Surrogate-model predictions for real and hypothetical materials:

| Crystal | Theory | Remark | E [GPa] |
|---|---|---|---|
| melt-quenched amorphous 61.3Nb2O5–18.9Ta2O5–19.8SiO2 (mol%) | ML-r2SCAN+rVV10 | a learned potential made the glass | 68 |
| melt-quenched amorphous 85.1HfO2–10.3Sc2O3–4.6Ta2O5 (mol%) | ML-r2SCAN+rVV10 | a learned potential made the glass | 145 |
| a-Fe76Al14Ta10 | ML-r2SCAN | a learned potential made the glass; the modulus is about 15% above a fully relaxed glass's | 144 |
| melt-quenched amorphous 37.5In2O3–41.2SiO2–9.6Ga2O3–11.8SnO2 (mol%) | ML-r2SCAN+rVV10 | a learned potential made the glass | 96 |
| melt-quenched amorphous Zr0.73Ti0.27O0.8N0.8 | ML-r2SCAN+rVV10 | a learned potential made the glass | 154 |
| melt-quenched amorphous 72.2TeO2–24.7GeO2–3.1Al2O3 (mol%) | ML-r2SCAN+rVV10 | a learned potential made the glass | 49.6 |
| melt-quenched amorphous N96H4 (2.359 g/cm3) | ML-r2SCAN+rVV10 | a learned potential made the glass | 144 |
| amorphous Si59Te24La17 oxynitride with 38% N | ML-r2SCAN+rVV10 | a learned potential made the glass | 94 |
| amorphous Si90Mg10 oxynitride with 74% N | ML-r2SCAN+rVV10 | a learned potential made the glass | 205 |
| melt-quenched amorphous Ti0.75B0.25O0.861N0.676 | ML-r2SCAN+rVV10 | a learned potential made the glass | 144 |
| melt-quenched amorphous Al0.48Si0.29Hf0.23O0.974N0.524 | ML-r2SCAN+rVV10 | a learned potential made the glass | 161 |
| melt-quenched amorphous 58.5SiO2–22Al2O3–19.5TiO2 (mol%) | ML-r2SCAN+rVV10 | a learned potential made the glass | 86 |